Estimated by a model fitted to DFT

zinc-blende indium(III) phosphide (F-43m), complex of a Li atom occupying an In lattice site and a P vacancy by ML-predicted HSE06 → binding energy of the complex (> 0 is attractive) for neutral defects 2.43 eV
monoclinic hafnium dioxide (P21/c), complex of a La atom occupying a Hf lattice site and a Na atom occupying a Hf lattice site by ML-HSE06 → binding energy of the complex (> 0 is attractive) for (La_Hf-Na_Hf)^{×} from La_Hf^{×} + Na_Hf^{×} 0.99 eV
zinc-blende ZnS, complex of an O atom occupying a S lattice site and a Zn vacancy by estimated HSE06 → binding energy of the complex (> 0 is attractive) for (O_S-V_Zn)′′ from O_S^{×} + V_Zn′′ 0.45 eV
wurtzite aluminium nitride, complex of a Br atom occupying a N lattice site and a Sc atom occupying an Al lattice site by estimated HSE06 → binding energy of the complex (> 0 is attractive) for neutral defects 0.44 eV
h-boron nitride, complex of a Ga atom occupying a N lattice site and a Sc atom occupying a B lattice site by surrogate HSE06 → binding energy of the complex (> 0 is attractive) for (Ga_N-Sc_B)^{••} from Ga_N^{••} + Sc_B^{×} 2.53 eV
rutile SnO2 (P42/mnm), F on O's site next to S on O's site by estimated HSE06 → binding energy of the complex (> 0 is attractive) for (F_O-S_O)^{•} from F_O^{•} + S_O^{×} 0.25 eV
baddeleyite (zirconium oxide), complex of a Ba atom occupying a Zr lattice site and C at an interstitial site by ML-predicted HSE06 → binding energy of the complex (> 0 is attractive) for (Ba_Zr-C_i)′′′ from Ba_Zr′′ + C_i′ 0.11 eV
wurtzite gallium(III) nitride (P63mc), complex of a Be atom occupying a Ga lattice site and a Re atom occupying a Ga lattice site by ML-predicted HSE06 → binding energy of the complex (> 0 is attractive) for (Be_Ga-Re_Ga)^{×} from Be_Ga′ + Re_Ga^{•} 0.62 eV
ordered Hf0.5Zr0.5O2 (Pc), complex of a Cu atom occupying a Zr lattice site and an O vacancy, chemically ordered alloy by ML-HSE06 → binding energy of the complex (> 0 is attractive) for (Cu_Zr-V_O)^{••} from Cu_Zr^{×} + V_O^{••} 1.26 eV
3C-SiC (F-43m), interstitial H next to interstitial vanadium (V, which isn't a vacancy) by surrogate HSE06 → binding energy of the complex (> 0 is attractive) for E_F at the CBM 1.36 eV
rutile germanium oxide, complex of a Mg atom occupying a Ge lattice site and H at an interstitial site by surrogate HSE06 → binding energy of the complex (> 0 is attractive) for neutral defects 3.94 eV
β-Si3N4 (P63/m), Ba on Si's site next to O on N's site by ML-HSE06 → binding energy of the complex (> 0 is attractive) for neutral defects 4.92 eV